These calculated values have been blurred a little, so none is exact

C (Fd-3m), complex formed by substitutional boron and a hydrogen interstitial
functional: approximate HSE06
binding energy of the complex for neutral pair from neutral constituents (energy cost of separating the pair): 4.11 eV

ordered Hf0.5Zr0.5O2 (Pc), complex formed by a gallium dopant on a hafnium site and a scandium dopant on a hafnium site, ordered alloy
functional: approximate HSE06
binding energy of the complex for (Ga_Hf–Sc_Hf) (q = -2) from Ga_Hf (q = -1) + Sc_Hf (q = -1) (energy cost of separating the pair): 0.17 eV